ML estimates for materials that may not exist (not first-principles results)

We ran ML-DFT (r2SCAN) on Y2PdO4 (P4/ncc) (at 300 K) and found that its median lifetime (heat carriers) is 16.6 ps. When Ca2 P1 Sb1 Zn1 (#11) is calculated with ML-r²SCAN+rVV10, the formation energy with spin-orbit coupling is -1.02 eV/atom. When Al1 Au5 Y2 (#2) is calculated with ML-DFT (r2SCAN), the Poisson ratio is 0.376. When Cu3 Hf4 Na3 Nd4 O17 (#2) is calculated with ML-r²SCAN shifted to the HSE06 gap, the onset of direct absorption at 1 per μm is 4.04 eV. We ran ML-r²SCAN+rVV10 and r²SCAN on Ag1 Al1 Cd1 S3 (#8) and found that its largest longitudinal d is 7.4 pC/N. When TiMg2ZrN4 (Pmn21) is calculated with ML-DFT (r2SCAN), the vibrational free energy (600 K) is -15 meV/atom. We ran ML-DFT (r2SCAN) on Ge6 Ir1 La5 Pt3 Zn1 (#164) and found that its sunlight absorbed by an opaque piece is 47.2 %. When CuIr2Pd2Au5 (Pmc21) is calculated with ML-DFT (r2SCAN), the unscreened plasma energy of free electrons is 4.40 eV.